# Learned estimates of DFT results

Calculations on the (010) face of AgGeAsS (space group #29) with ML-RPBE yield an adsorption energy of CO by RPBE of -0.14 eV.
With ML-r²SCAN, we obtain for the (111) face of TcSn (space group #198) a surface energy of 1.34 J/m2.
Calculations on CuPd (110) bonded to Al2SiO5 (101) with ML-r2SCAN+rVV10 with HSE06 band edges yield an electron barrier of 3.18 eV.
Calculations on the Y–N antisite pair in YHf3N3 (space group #214) (charge: 0) with ML-r²SCAN yield an energy to exchange two nearby atoms of 8.85 eV.
With ML-HSE06, we obtain for Ta4Be2InF17 (space group #82) an electronic permittivity of 2.65.
Calculations on an isolated Pr impurity in bcc gallium (space group #229) with ML-r²SCAN yield a heat of solution from its element of -1.04 eV.
With ML-r2SCAN+rVV10, we obtain for the (110) face of Be24Zn3Cd9Se4S32 (space group #1) an ionization energy of 6.44 eV.
Calculations on Y13In3 (space group #38) with ML-r²SCAN yield a plasma frequency of 1.52 eV.
With ML-HSE06, we obtain for Rb2MgSnS4 (space group #5) a predicted band gap of 3.63 eV.
Calculations on VCuP (space group #63) with ML-r²SCAN yield a predicted band gap of 0.00 eV.
Calculations on La incorporated on the Sr sublattice in SrCuScSe3 (space group #11) with ML-DD-RSH-CAM (remark: further charges may be stable) yield a transition level above valence band (+1/0) of 1.66 eV.
Calculations on the (20-21) face of Nb6N (space group #162) with ML-r²SCAN yield a work function of 3.70 eV.